Rough figures, taken from calculations and perturbed at random.

Note on Be in place of Ge or Si at the interface of Si0.75Ge0.25 on Si(110) (0.6×10¹⁴ per cm²) (remark: the alloy is an ordered stand-in): E$_{seg}$ (relative to bulk Si$_{0.75}$Ge$_{0.25}$) with approximate r²SCAN is 0.1 eV.
Question: For interstitial copper at the interface of Si$_{0.75}$Ge$_{0.25}$ grown on (001)-oriented silicon (0.84×10¹⁴ per cm²) (remark: the alloy is an ordered stand-in), what is the E$_{seg}$ (relative to bulk Si$_{0.75}$Ge$_{0.25}$) in approximate r²SCAN? Answer: -0.12 eV.
For a system consisting of Ga- or In-site Al at the In$_{0.25}$Ga$_{0.75}$As-on-GaAs(001) interface (1.56×10¹⁴ per cm²), the approximate r²SCAN E$_{seg}$ (relative to bulk In$_{0.25}$Ga$_{0.75}$As) is about -0.02 eV.
With exchange and correlation described by approximate r²SCAN, the E$_{seg}$ (relative to bulk Si$_{0.75}$Ge$_{0.25}$) for interstitial copper at the interface of Si$_{0.75}$Ge$_{0.25}$ grown on (110)-oriented silicon (1.19×10¹⁴ per cm²) (remark: the alloy is an ordered stand-in) is about -0.05 eV.
For an interstitial hydrogen atom at the interface of AlAs grown on (001)-oriented GaAs (1.56×10¹⁴ per cm²) (remark: a nearly equal site gives another shift), the approximate r²SCAN E$_{seg}$ (relative to bulk AlAs) is about 0.0 eV.
The approximate r²SCAN data give the E$_{seg}$ (relative to bulk GaSb) for Cd in place of Ga at the interface of InAs on GaSb(001) (1.33×10¹⁴ per cm²) as -0.03 eV.
Result for F_i at the Si/Si$_{0.75}$Ge$_{0.25}$(001) heterointerface (1.66×10¹⁴ per cm²) (remark: the alloy is an ordered stand-in), approximate r²SCAN level, E(impurity at interface) − E(impurity in bulk Si): -0.07 eV.
What does approximate r²SCAN give for the E$_{seg}$ (relative to bulk GaN) of In$_{0.25}$Ga$_{0.75}$N on (0001) GaN with Sb substitution for N at the interface (2.85×10¹⁴ per cm²)? about -0.63 eV.
For the E$_{seg}$ (relative to bulk GaAs) of Al$_{0.25}$Ga$_{0.75}$As on (001) GaAs with Bi substitution for As at the interface (1.56×10¹⁴ per cm²), approximate r²SCAN yields about 0.02 eV.
In approximate r²SCAN, the E(impurity at interface) − E(impurity in bulk Si) associated with Na as an interstitial at the interface of GaP on Si(001) (0.84×10¹⁴ per cm²) is about 0.04 eV.
Q: What is the approximate HSE06 E(impurity at interface) − E(impurity in bulk Si) for In_Ge or In_Si at the Si$_{0.5}$Ge$_{0.5}$/Si(110) interface (1.19×10¹⁴ per cm²) (remark: the alloy is an ordered stand-in)? A: -0.3 eV.
The value we adopt for the approximate r²SCAN E$_{seg}$ (relative to bulk GaAs) of Al$_{0.25}$Ga$_{0.75}$As on (001) GaAs with Bi substitution for As at the interface (1.56×10¹⁴ per cm²) is about 0.06 eV.
Note that the approximate r²SCAN E$_{seg}$ (relative to bulk GaAs) for Al- or Ga-site Be at the Al$_{0.25}$Ga$_{0.75}$As-on-GaAs(001) interface (1.56×10¹⁴ per cm²) is about 0.1 eV.
Our approximate HSE06 estimate of the E$_{seg}$ (relative to bulk In$_{0.5}$Ga$_{0.5}$As) for N in place of As at the interface of In0.5Al0.5As on In0.5Ga0.5As(001) (1.44×10¹⁴ per cm²) is -0.71 eV.
The entry for Bi in place of As or P at the interface of In0.5Ga0.5P on GaAs(001) (1.56×10¹⁴ per cm²) records the approximate r²SCAN E$_{seg}$ (relative to bulk In$_{0.5}$Ga$_{0.5}$P) as about -0.1 eV.
When a substitutional Sb impurity (Ge or Si site) at the Ge-on-Si(111) interface (1.95×10¹⁴ per cm²) is treated with approximate HSE06, the E(impurity at interface) − E(impurity in bulk Ge) is about -0.1 eV.
